ML estimates

Calculations on the (100) surface of K2HfGeO5 (space group P4/nmm) (from the bulk band edges) with ML-DFT-HSE06 yield a valence band maximum below the vacuum level of 5.59 eV.
Calculations on the (1 0 1) facet of BiNiF5 (bismuth nickel fluoride) (space group C2/c) (from the bulk band edges) with ML-DFT-r2SCAN yield a valence band maximum below the vacuum level of 7.37 eV.
With ML-r2SCAN+U, we obtain for the (110) surface of TiFe2Te2RhO12 (space group P42nm) (from the bulk band edges) a valence band maximum below the vacuum level of 6.68 eV.
With ML-DFT-HSE06, we obtain for the (10-12) facet of Zn2MnSnO6 (zinc manganese tin oxide) (space group P-31c) (from the bulk band edges) a valence band maximum below the vacuum level of 8.19 eV.
Calculations on the CuSbF4(1 0 0) surface (space group P-1) (from the bulk band edges) with ML-DFT-r2SCAN yield a valence band maximum below the vacuum level of 4.95 eV.
With ML-DFT-r2SCAN, we obtain for the (113) surface of Fr3Ge3H7Os3 (space group Fmm2) (from the bulk band edges) a valence band maximum below the vacuum level of 3.48 eV.
Calculations on the (0 0 1) facet of BaHoAgTe3 (barium holmium silver telluride) (space group Cmcm) (from the bulk band edges) with ML-r2SCAN+rVV10 (remark: 4f levels left out) yield a valence band maximum below the vacuum level of 4.55 eV.
Calculations on the (1 1 0) facet of CaF2 (calcium fluoride) (space group Pbcn) (from the bulk band edges) with ML-DFT-r2SCAN yield a valence band maximum below the vacuum level of 8.25 eV.
With ML-DFT-r2SCAN, we obtain for the (01-1) surface of Sr3Ca3Cu4O10 (space group P-1) (from the bulk band edges) a valence band maximum below the vacuum level of 3.76 eV.
Calculations on the Li10SbTe4PSe2S4(1 0 1) surface (space group P4/nmm) (from the bulk band edges) with ML-DFT-r2SCAN yield a valence band maximum below the vacuum level of 4.94 eV.
With ML-DFT-HSE06, we obtain for the (010) surface of C8H7EuO9 (space group P-1) (from the bulk band edges) a valence band maximum below the vacuum level of 7.77 eV.
With ML-DFT-HSE06, we obtain for the (0 1 0) facet of SrMg3O4 (strontium magnesium oxide) (space group Pmmn) (from the bulk band edges) a valence band maximum below the vacuum level of 5.23 eV.
Calculations on the (0 0 1) facet of Y2Al2Zn5S11 (yttrium aluminum zinc sulfide) (space group C2/c) (from the bulk band edges) with ML-DFT-HSE06 yield a valence band maximum below the vacuum level of 6.79 eV.
Calculations on the Os3Bi2Sn9Sc4K3F15(0 1 0) surface (space group Pc) (from the bulk band edges) with ML-r2SCAN+rVV10 yield a valence band maximum below the vacuum level of 3.74 eV.
Calculations on the (10-14) facet of Nd3TmO6 (neodymium thulium oxide) (space group R-3) (from the bulk band edges) with ML-DFT-HSE06 (remark: 4f levels left out) yield a valence band maximum below the vacuum level of 5.68 eV.
With ML-DFT-HSE06, we obtain for the (110) surface of CdGeN2 (space group Pna21) (from the bulk band edges) a valence band maximum below the vacuum level of 6.09 eV.
With ML-r2SCAN+rVV10, we obtain for the ordered SrTe0.5Se0.5(0 0 1) surface (space group I-42d) (from the bulk band edges) a valence band maximum below the vacuum level of 4.93 eV.
With ML-DFT-r2SCAN, we obtain for the (0 0 1) facet of NaLiS (sodium lithium sulfide) (space group Pnma) (from the bulk band edges) a valence band maximum below the vacuum level of 3.86 eV.
With ML-DFT-HSE06, we obtain for the (101) surface of MgCdZn2S4 (space group I-42m) (from the bulk band edges) a valence band maximum below the vacuum level of 6.92 eV.
Calculations on the ZnAg2SiS4(1 1 0) surface (space group Pmn21) (from the bulk band edges) with ML-DFT-HSE06 yield a valence band maximum below the vacuum level of 6.10 eV.
With ML-r2SCAN+U, we obtain for the (0 0 1) facet of Mg30ZnMnO32 (magnesium zinc manganese oxide) (space group P4/mmm) (from the bulk band edges) a valence band maximum below the vacuum level of 3.86 eV.
With ML-r2SCAN+U, we obtain for the (0 0 1) facet of K3Ca2NpO6 (potassium calcium neptunium oxide) (space group C2/m) (from the bulk band edges) a valence band maximum below the vacuum level of 1.73 eV.
Calculations on the (110) surface of BaSc2PdO5 (space group P4/mbm) (from the bulk band edges) with ML-DFT-r2SCAN yield a valence band maximum below the vacuum level of 3.34 eV.
With ML-DFT-HSE06, we obtain for the (001) surface of CaBe2(PO4)2 (space group P21/c) (from the bulk band edges) a valence band maximum below the vacuum level of 8.94 eV.